compound, functional, remark, Young's modulus E [GPa]
amorphous Ba55Zr45 oxynitride with 17% N, ML-r²SCAN+rVV10, a learned potential made the glass, 60
non-crystalline Al0.53Hf0.28Si0.19O1.73, ML-r²SCAN+rVV10, a learned potential made the glass, 132
a-Co0.82Zr0.06Si0.12, ML-DFT-r2SCAN, a learned potential made the glass; the modulus is about 15% above a fully relaxed glass's, 158
non-crystalline Ga0.52In0.24Zn0.24Ox, ML-r²SCAN+rVV10, a learned potential made the glass, 106
amorphous Si95Mg5 oxynitride with 40% N, ML-r²SCAN+rVV10, a learned potential made the glass, 140
a-Co0.71Ta0.19Fe0.1, ML-DFT-r2SCAN, a learned potential made the glass; the modulus is about 15% above a fully relaxed glass's, 169
non-crystalline La0.45Nb0.4Ta0.15O2.05, ML-r²SCAN+rVV10, a learned potential made the glass, 78
"non-crystalline tantalum germanium oxynitride (Ge/(Ta+Ge) = 0.4, N/(N+O) = 0.12)", ML-r²SCAN+rVV10, a learned potential made the glass, 88
amorphous Mg48Bi35Ta17 oxide, ML-r²SCAN+rVV10, a learned potential made the glass, 81
non-crystalline W0.54Hf0.29Nb0.17O2.62, ML-r²SCAN+rVV10, a learned potential made the glass, 50.2
non-crystalline Al0.93Te0.07O1.53, ML-r²SCAN+rVV10, a learned potential made the glass, 154
a-Fe0.58Co0.15W0.08B0.19, ML-DFT-r2SCAN, a learned potential made the glass; the modulus is about 15% above a fully relaxed glass's, 180